# Predictions of a model fitted to DFT for real and hypothetical materials

We ran ML-r2SCAN on YNb<sub>2</sub>Al<sub>2</sub>Ni<sub>6</sub>C<sub>4</sub> (space group P2/c, no. 13) and found that its compression modulus is 192 GPa. When Ca<sub>3</sub>Bi<sub>8</sub>PdPt<sub>3</sub> (space group I-4m2, no. 119) is calculated with ML-r2SCAN+rVV10, the compression modulus is 66 GPa. We ran ML-r2SCAN on Mg<sub>3</sub>CTe (space group Pm-3m, no. 221) and found that its compression modulus is 79 GPa. We ran ML-r2SCAN on BaW<sub>3</sub>O<sub>10</sub> (space group P2<sub>1</sub>/c, no. 14) and found that its compression modulus is 72 GPa.